Throughout this document, values are a machine-learned model's estimates of what the named functional would produce, not calculations or measurements. Some random noise has been added.

System: Ta(110) on polar orthorhombic hafnia-type HfO2(110) with B at an areal density of 10.9 nm^-2 between them (remark: not checked against measurements); functional: surrogate r2SCAN; impurity-modified work of separation: 1.3 J/m2.
Within surrogate HSE06, the binding energy (separated minus paired, all defects neutral) for Sb on the Si sublattice immediately neighbouring interstitial Zr in SiGe comes to about -0.06 eV.
[surrogate r2SCAN] The relaxed separation energy per unit area for the Au(111)/baddeleyite-type HfO2(-111) junction incorporating 10.3 atoms of F per square nanometre (remark: not checked against measurements) is 1.53 J/m2.
Going by surrogate r2SCAN, the work of adhesion (energy per area to part the interface into relaxed surfaces, leaving the impurity where the energy is lower) for the TiAl(101)/X1 oxyorthosilicate-type La2SiO5(-101) stack with 3.5e14 Cl atoms per square centimetre between the layers (remark: not checked against measurements) should be 0.4 J/m2.
Surrogate r2SCAN work of separation (relaxed separated slabs minus the joined interface, per unit area, with the impurity on its preferred side) for NiAl(110) deposited over 11.3 atoms/nm² of S on CoSi(001) (FeSi structure) (remark: not checked against measurements): 0.97 J/m2.
Surrogate r2SCAN | one O atom in an interstitial position in the interfacial region of NiP3 (relaxed from COD 1526484)/Si(110) (remark: an idealized interface) | segregation energy | -0.2 eV
The surrogate r2SCAN functional places the segregation energy (best interface site versus semiconductor bulk, negative values favour pile-up) for the As_Si substitutional defect where RhBi (relaxed from COD 9008914) meets Si(001) (remark: an idealized interface) at about -0.2 eV.
We consider HfO2(001) (baddeleyite structure) covered first with 1.1e15 atoms/cm² of Cl and then with Ni(001) (remark: this method failed a lab check: a work of adhesion's change between two substrates), for which the surrogate r2SCAN+rVV10 interfacial work of separation is 0.68 J/m².
In the case of an extra W atom between lattice sites in the first coordination shell of substitutional B on the Ge site in SiGe (F-43m), the pair dissociation energy (energy needed to split the neutral pair into isolated neutral defects) from surrogate HSE06 is 0.72 eV.
